Predictions of a model fitted to DFT for known or invented materials.

Calculations on monoclinic C3H9Br2N (P2_1/c) with ML-r²SCAN+rVV10 shifted to the HSE06 gap yield an ideal solar cell efficiency η (thickness L = 0.5 μm, direct absorption) of 0.0 %. Calculations on tetragonal MgZn2As2 (P4_2/nmc) with ML-r²SCAN shifted to the HSE06 gap yield an ideal solar cell efficiency η (thickness L = 0.5 μm, direct absorption) of 15.6 %. Calculations on tetragonal Be2Zn2Te3S (P4_2/mbc) with ML-r²SCAN shifted to the HSE06 gap yield an ideal solar cell efficiency η (thickness L = 0.5 μm, direct absorption) of 4.5 %. Calculations on Rb6TaNbSe8 (P4/nmm) with ML-r²SCAN+rVV10 shifted to the HSE06 gap yield an ideal solar cell efficiency η (thickness L = 0.5 μm, direct absorption) of 12.9 %. Calculations on triclinic ReSe2H12 (P-1) with ML-r²SCAN+rVV10 shifted to the HSE06 gap yield an ideal solar cell efficiency η (thickness L = 0.5 μm, direct absorption) of 1.0 %. With ML-r²SCAN shifted to the HSE06 gap, we obtain for monoclinic Sr2PdZrO6 (P2_1/c) an ideal solar cell efficiency η (thickness L = 0.5 μm, direct absorption) of 3.0 %. Calculations on monoclinic KCs2B6O10Cl (Cc) with ML-r²SCAN shifted to the HSE06 gap yield an ideal solar cell efficiency η (thickness L = 0.5 μm, direct absorption) of 0.0 %. With ML-r²SCAN+rVV10 shifted to the HSE06 gap, we obtain for monoclinic Li3Zr2Sb5S18 (Cc) an ideal solar cell efficiency η (thickness L = 0.5 μm, direct absorption) of 19.4 %. With ML-r²SCAN+rVV10 shifted to the HSE06 gap, we obtain for monoclinic C11H20Cl2O2 (Pc) an ideal solar cell efficiency η (thickness L = 0.5 μm, direct absorption) of 0.0 %. With ML-r²SCAN shifted to the HSE06 gap, we obtain for Sr2TiSnO6 (C2/m) an ideal solar cell efficiency η (thickness L = 0.5 μm, direct absorption) of 0.0 %. Calculations on Ca5YWO7F5 (P1) with ML-r²SCAN+rVV10 shifted to the HSE06 gap yield an ideal solar cell efficiency η (thickness L = 0.5 μm, direct absorption) of 0.1 %. With ML-r²SCAN+rVV10 shifted to the HSE06 gap, we obtain for orthorhombic FrRb3Br4 (Cmmm) an ideal solar cell efficiency η (thickness L = 0.5 μm, direct absorption) of 0.0 %. With ML-r²SCAN shifted to the HSE06 gap, we obtain for monoclinic Na3Li3Y2Be3F18 (P2_1/c) an ideal solar cell efficiency η (thickness L = 0.5 μm, direct absorption) of 0.0 %. With ML-r²SCAN+rVV10 shifted to the HSE06 gap, we obtain for monoclinic Np(HPO3)2 (C2/m) an ideal solar cell efficiency η (thickness L = 0.5 μm, direct absorption) of 0.2 %. With ML-r²SCAN+U shifted to the HSE06 gap, we obtain for monoclinic Mn3Cr(AsO4)4 (Pm) an ideal solar cell efficiency η (thickness L = 0.5 μm, direct absorption) of 4.4 %. With ML-r²SCAN+U shifted to the HSE06 gap, we obtain for SrSi(PO4)2 (P-1) an ideal solar cell efficiency η (thickness L = 0.5 μm, direct absorption) of 0.0 %.